{"formula": "cubic zinc telluride (100) covered by trigonal magnesium iodide (011̄1)", "xc": "ML-r²SCAN+rVV10", "remark": "this method failed a lab check", "work of separation per unit area [J m-2]": 0.37}
{"formula": "interface between tin(100) and calcium tungstate (001)", "xc": "ML-r²SCAN+rVV10 with HSE06 band edges", "Φ_Bn [eV]": 1.16}